Surrogate-model predictions

Task: estimate the estimated r2SCAN+rVV10 result for Zr3Te(110) (I-4)/PdGe(111) (Pnma).
Answer: work of interfacial separation 4 J/m²

Task: estimate the estimated r2SCAN+rVV10 result for Pm-3n Nb3Au(111) on I4/mcm RbN3(100) (remark: this method failed a lab check: work of separation).
Answer: work of interfacial separation 1.2 J/m²

Task: estimate the estimated r2SCAN+rVV10 result for Fm-3m Rb2Se(110) on P42/mnm SnO2(100).
Answer: work of interfacial separation 0.8 J/m²

Q: What does estimated r2SCAN+rVV10 give for the interface between NiAl(110) and Hf-ended orthorhombic perovskite-type SrHfO3(010) (remark: this method failed a lab check: a work of adhesion's change between two substrates)?
A: The work of separation (WoS) is 1.3 J/m².

Q: What does estimated r2SCAN+rVV10 give for Co2B(101) (I4/mcm)/Ca3Ti2O7(100) (Cmc21) (remark: this method failed a lab check: work of separation)?
A: The work of interfacial separation is 1.1 J/m².

Q: What does estimated r2SCAN+rVV10 give for VN(100) (Fm-3m)/NbIr(101) (P4/mmm)?
A: The work of interfacial separation is 3.3 J/m².

Q: What does estimated r2SCAN+rVV10 give for TiAl(110) (P4/mmm)/LaAlO3(110) (Pm-3m) (remark: this method failed a lab check: work of separation)?
A: The work of interfacial separation is 1.6 J/m².

Q: What does estimated r2SCAN+rVV10 give for the interface between Sb(0001) and ζ-Fe2N-type V2C(111) (remark: this method has passed no lab check, and failed one on pairs that react)?
A: The work of separation (WoS) is 1.9 J/m².

Task: estimate the estimated r2SCAN+rVV10 result for Pt3Si(11-1) (C2/m)/CaSnO3(0001) (R-3) (remark: this method failed a lab check: work of separation).
Answer: work of interfacial separation 1.1 J/m²

Task: estimate the estimated r2SCAN+rVV10 result for Cr5B3(112) (I4/mcm)/Mo2GaC(0001) (P63/mmc).
Answer: work of interfacial separation 5.6 J/m²

Q: What does estimated r2SCAN+rVV10 give for P63/mmc Nb2AlC(10-10) on P63/mmc Sm(0001)?
A: The work of interfacial separation is 2.6 J/m².

Q: What does estimated r2SCAN+rVV10 give for P42/mnm TaO2(100) on I4/mmm Pa(110)?
A: The work of interfacial separation is 2.9 J/m².

Q: What does estimated r2SCAN+rVV10 give for BaS3(100) (P-421m)/BeO(11-20) (P63mc)?
A: The work of interfacial separation is 0.4 J/m².

Q: What does estimated r2SCAN+rVV10 give for Pt2Si(101) (I4/mmm)/Ge(100) (Fd-3m) (remark: this method failed a lab check: work of separation)?
A: The work of interfacial separation is 2.4 J/m².

Q: What does estimated r2SCAN+rVV10 give for Pm-3m LaPb3(111) on R-3m MoB2(01-12)?
A: The work of interfacial separation is 2.2 J/m².

Q: What does estimated r2SCAN+rVV10 give for Pt(111) (Fm-3m)/KHoS2(10-14) (R-3m) (remark: this method failed a lab check: work of separation)?
A: The work of interfacial separation is 1.5 J/m².